La₂Ir₂V₂B (lanthanum iridium vanadium boride) (#12) by ML-r2SCAN => reflectivity (650 nm) 53 %
Na₂InSn₃Pd₃Au₆ (#35) by ML-r2SCAN => reflectivity (650 nm) 66 %
GaSn2TePt2 (F-43m) by ML-r2SCAN => reflectivity (650 nm) 50 %
BaSrLaPd₂ intermetallic (#189) by ML-r2SCAN => reflectivity (650 nm) 48 %